Machine-learning estimates for possibly hypothetical materials.

compound  space group  method  refractive index at long wavelengths
Ag2CdSnSe3S  Cm, no. 8  ML-r2SCAN+rVV10 shifted to the HSE06 gap  2.8
Sc5TlSe8  I-4, no. 82  ML-r2SCAN shifted to the HSE06 gap  3.0
Fr2UTlI3F6  P3m1, no. 156  ML-r2SCAN+rVV10 shifted to the HSE06 gap  1.8
Cs2LiMoCl6  Fm-3m  ML-r2SCAN+U+rVV10 shifted to the HSE06 gap  1.9
C9H7ClO2  P1, no. 1  ML-r2SCAN+rVV10 shifted to the HSE06 gap  1.8
Rb2PbCdF6  Fm-3m  ML-r2SCAN shifted to the HSE06 gap + spin-orbit coupling  1.6
C7H6N4Rh  C2/c  ML-r2SCAN+rVV10 shifted to the HSE06 gap  1.9
K2Fe3(P2Se7)2  P2_1/c, no. 14  ML-r2SCAN+U shifted to the HSE06 gap  2.5
La3GdHgSe7  P2_1/c, no. 14  ML-r2SCAN+rVV10 shifted to the HSE06 gap  2.8
C13H9FP2O4  P2_1, no. 4  ML-r2SCAN+rVV10 shifted to the HSE06 gap  1.8
Rb2Cd2PoO6  P1, no. 1  ML-r2SCAN shifted to the HSE06 gap + spin-orbit coupling  1.9
C4H8ClF2NO2  P21/c  ML-r2SCAN shifted to the HSE06 gap  1.56